According to ML-r²SCAN, AcCo$_{2}$Si$_{2}$ (P2$_{1}$/c, no. 14) has a plasma frequency of 2.2 eV. At the ML-r²SCAN level, Ca4Ni3(CSc)2C (C2/m) shows a plasma frequency of 2.5 eV. According to ML-r²SCAN, ErCr$_{11}$S$_{16}$ (C2/m, no. 12) has a plasma frequency of 1.0 eV. According to ML-r²SCAN, Mn$_{9}$Ga$_{4}$Ru$_{16}$Pt$_{3}$ (Cm, no. 8) has a plasma frequency of 2.4 eV. At the ML-r²SCAN level, Ba5PdAu (C2/c) shows a plasma frequency of 1.6 eV. According to ML-r²SCAN, TiFeGaC (P$\bar{3}$m1, no. 164) has a plasma frequency of 2.9 eV. According to ML-r²SCAN, SrCo$_{2}$Pb (Pmma, no. 51) has a plasma frequency of 3.3 eV. According to ML-r²SCAN, Pd$_{4}$Ag$_{3}$Hg (P42$_{1}$2, no. 90) has a plasma frequency of 5.4 eV.